Machine-learning estimates, not calculations

film of Pa(110) [I4/mmm] on CuInSe2(110) [I-42d]
functional: ML-predicted r2SCAN+rVV10
remark: this method failed a lab check: work of separation
separation work: 2.2 J/m²

film of HfN(100) [Fm-3m] on BaCl2(100) [Pnma]
functional: ML-predicted r2SCAN+rVV10
remark: this method failed a lab check: work of separation
separation work: 0.7 J/m²